B₃Mo₃Ru [P2₁/m] by ML-DFT (r2SCAN) -> reflectance dip wavelength 450 nm
Pd₈Al [I4/mmm] by ML-DFT (r2SCAN) -> longitudinal sound velocity 4.8 km s⁻¹
Mo₄ReSi₃ [I4/mcm] by ML-DFT (r2SCAN) -> R at the reflectance dip 51 %
MgLa₄In₃ [I4/mmm] by ML-DFT (r2SCAN) -> interband imaginary permittivity ε″ at 0.5 eV 31
VNi₄Rh [F4̄3m] by ML-DFT (r2SCAN) -> reflectance at 633 nm 70 %
RbErTe2 [R-3m] by ML-r2SCAN+rVV10 -> maximum ωLO(Γ) 162 cm^-1
Ti4PbTa2 [Cmcm] by ML-DFT (r2SCAN) -> real part of the dielectric function at 633 nm 1
La₁₁Ga₉Sn₄Hg₃Au₁₂ [R3m] by ML-DFT (r2SCAN) -> second-order elastic constant C44 32 GPa